These calculated values have been blurred a little, so none is exact

Q: What does approximate HSE06 give for C on O's site next to a vacancy of O in quartz (SiO2) in P3221 (remark: C_O–v_O(0) has rearranged away from the named sites)?
A: The binding energy (positive if they attract) (between neutral defects) is 0.98 eV.